Rough figures, taken from calculations and perturbed at random

| compound | space group | system | functional | remark | result |
|---|---|---|---|---|---|
| Al2O3 | R-3c | H migration by the interstitial mechanism, corundum, charge -1 | approximate DFT-r2SCAN | - | energy barrier for three-dimensional migration 0.92 eV |
| Be1 O1 | P6_3mc, hexagonal | interstitial P (P_{i}) diffusion, wurtzite, charge state +5 | approximate DFT-HSE06 | In r2SCAN another form that isn't compact lies up to 0.1 eV below the one that the barrier counts from | Em in the (0 0 1) plane 3.06 eV |